Estimates, from a fitted model

# ML-estimated band gap E_g [eV]; ML-estimated formation enthalpy [eV/atom]; ML-estimated average volume per atom [Å³]; ML-estimated bulk modulus [GPa]; ML-estimated highest phonon frequency ω_max [THz]
NaAlBAs₂HO₉ 5.4 -2.11 10.81 70 49.6
Cs₂Hg₃Ge₂S₈ 2.8 -0.67 28.0 21.6 13.4
ZrIn₂Te₅ 0.68 -0.64 32.0 24.7 6.26
Cr₀.₀₆Gd₂O₂Se₀.₉₄ 3.2 -3.46 17.82 109 13.7
Ba₃Al₂N₄ 2.4 -1.14 17.76 83 21.5
AlCd₂AgTe₄ 1.6 -0.45 31.4 41.6 9.04
BaAl₂GeS₆ 3.5 -1.37 23.3 38.4 15.2
Eu2Ge2S5 1.9 -1.37 23.8 42.1 11.2